Machine-learning estimates:

According to ML-r2SCAN meta-GGA, Sr3NiPtAu4 (Pm) has an E_f of -0.6 eV per atom.
According to ML-r2SCAN meta-GGA, LiAg₃P₄ (P3₂21) has an electron effective mass m* of 0.4 m₀.
At the ML-r2SCAN meta-GGA level, Ag at infinite dilution in Mg (I4/mmm) shows a solution enthalpy referenced to the pure solute element of -0.1 eV.
According to ML-r2SCAN+rVV10, C₂₂H₁₀O₄ (P1̄) has an electron effective mass m* of 4 m₀.
According to ML-r2SCAN meta-GGA, a neutral Y vacancy in Y4SiTe3 (I4/mmm) (Y-rich) has a ΔEf of 1.6 eV.
According to ML-r2SCANh, Y₄Zr₈As₃PO₂₈ (P2/m) has an E_f of -3.3 eV per atom.
At the ML-r2SCAN+rVV10 level, melt-quenched amorphous Hf₁₅Y₁₂.₅Ta₅.₆La₁.₇O₆₅.₂ (remark: a learned potential made the glass) shows a density (d) of 7.7 g/cm3.
At the ML-r2SCAN with HSE06 band edges level, interstitial Hf in BaHfN2 (P4/nmm) (remark: further charges may be stable) shows a charge-state transition level (+/0) referenced to the VBM of 2.3 eV.
At the ML-r2SCAN meta-GGA level, ordered Si₀.₂₅Sn₀.₇₅NiMo₂ (P4₂/mmc) shows a predicted energy band gap of 0.0 eV.
At the ML-r2SCAN meta-GGA level, InP₃O₉ (Cc) shows an effective mass (holes) of 9 m₀.
According to ML-r2SCAN+U, LiSrCrF₆ (P312) has a bulk modulus B of 62 GPa.
At the ML-r2SCAN meta-GGA level, Ag₄Al(100) (P2₁3) shows a work function Φ of 4.4 eV.
At the ML-r2SCAN+U level, YCrIrO₆ (C2/m) shows a predicted energy band gap of 0.2 eV.
According to ML-r2SCAN meta-GGA, amorphous Si76Mg24 oxynitride with 18% N (remark: a learned potential made the glass) has an E_form of -2.5 eV per atom.
According to ML-r2SCAN meta-GGA, amorphous HfSiO₄ covered by NiRu (remark: a learned potential made the glass) has an unrelaxed W_sep of 1.0 J/m².
At the ML-r2SCAN with HSE06 band edges level, substitutional aluminum on the zinc site in Ag₂Zn₃F₈ (C2/m) (remark: further charges may be stable) shows a charge-state transition level (+/0) referenced to the VBM of 3.5 eV.
At the ML-r2SCAN+U level, NaCo₇F₁₆ (C2) (remark: without LO-TO splitting) shows an ω_max(Γ) of 510 cm-1.
According to ML-r2SCAN meta-GGA, Na₂CdGeS₄ (R3) (T/K = 300) has a monoisotopic lattice thermal conductivity of 0.9 W/(m·K).
At the ML-r2SCAN meta-GGA level, Nb2Pd3Au3 (R32) shows a ħω_p of 3.4 eV.
At the ML-r2SCAN meta-GGA level, Sr₄Ga₆O₁₂S (I4̄3m) shows a bulk modulus B of 81 GPa.
According to ML-r2SCAN+U and HSE06, Mn2TiO4 (Pnma) has an ε(0) of 12.
According to ML-r2SCAN+rVV10, Sc2BeAg2Ge2S5 (I-42d) (at 300 K) has a monoisotopic lattice thermal conductivity of 1.0 W/(m·K).
At the ML-r2SCAN+rVV10 level, P63/mcm Hf5Si3(10-10) on R-3m KLaS2(10-14) (remark: this method failed a lab check) shows a W_sep of 1.4 J/m².
According to ML-r2SCAN+rVV10 with HSE06 band edges, a cubic MgAu(100) contact on pyrochlore La₂Sn₂O₇(100) (remark: this method failed a lab check) has an electron Schottky barrier of 0.3 eV.
At the ML-r2SCAN meta-GGA level, ordered CaLuAgTe₀.₇₅Se₂.₂₅ (P1̄) shows a r2SCAN electronic dielectric constant of 7.4.
At the ML-r2SCAN meta-GGA level, amorphous SiO2/HfO2 with an oxide layer of Ce, at 3.6×10¹⁴ cations/cm² (remark: a learned potential made the glass; this method failed a lab check; the HfO2 is largely crystalline) shows a ΔVth of -0.49 V.
According to an ML model of the study of adsorption in HSE06+D4 (starting from r2SCAN's structures), CoAlH₄(101) (P4/mmm) has a HSE06-D4 Ead of H of -0.1 eV.
At the ML-r2SCAN+U level, KNp(BO₃)₂ (R3̄) shows an electron effective mass m* of 5 m₀.
At the ML-HSE06 hybrid DFT level, CuMgInTe3 (P-4) shows a predicted energy band gap of 1.6 eV.
According to ML-r2SCAN meta-GGA, Ca₂MgCu₄Be₃ (P4̄m2) has a ħω_p of 5.5 eV.
According to ML-r2SCAN meta-GGA, the (110) surface of Cd2FeSiPIr12 (P23) has a surface energy γ of 2.1 J/m².
At the ML-r2SCAN+rVV10 level, Y6SnSe4 (Cmcm) shows a ħω_p of 2.3 eV.